Approximate values from a learned model for known or invented materials

We ran ML-r²SCAN on the (001) face of C5Ti2V4 (space group P2/m, monoclinic) and found that its WF is 3.82 eV.
We ran ML-r²SCAN on Pr2Co15Sn2 (space group R-3m) and found that its free-carrier plasma frequency is 2.98 eV.
We ran ML-r²SCAN on neutral V_K in As4K2O11 (space group C2/m, monoclinic) (K-rich conditions) and found that its ΔEf is 6.03 eV.
When the Ti(0001)/monolayer BiOI contact is calculated with ML-r2SCAN+rVV10, the rigid work of separation is 1.22 J/m2.
We ran ML-r²SCAN on the (20-1) face of KS3TlZr (space group P21/m, monoclinic) (from the bulk band edges) and found that its ionization potential (IP) is 3.93 eV.
When AlMn2W2Zn (space group P-1, triclinic) is calculated with ML-r²SCAN, the elastic shear modulus is 94 GPa.
When a ScAs(100)/SiGe(110) stack is calculated with ML-r2SCAN+rVV10 (remark: this method failed a lab check), the work of separation per unit area is 1.17 J/m2.
We ran ML-r2SCAN+rVV10 on a-ZnO-GeO2 (molar ratio 61:39) (remark: a learned potential made the glass) and found that its mass density (ρ) is 5.02 g/cm^3.
When a La2TiO5(001)/SrF2(110) stack, fit 2 is calculated with ML-r2SCAN+rVV10 (remark: this method failed a lab check), the work of separation per unit area is 1.34 J/m2.
When Nb9Ni2Te6 (space group F-43m, cubic) is calculated with ML-r2SCAN+rVV10, the elastic shear modulus is 37.7 GPa.
When a Mo3Hf/ZrO2 gate stack, interfacial oxygen 2 nm⁻² is calculated with ML-r²SCAN (remark: a learned potential made the glass), the unrelaxed work of adhesion is 3.59 J/m2.
When a dilute Sn solute in Mo (space group Im-3m) is calculated with ML-r²SCAN, the heat of solution ΔH_sol from the pure element is 0.58 eV.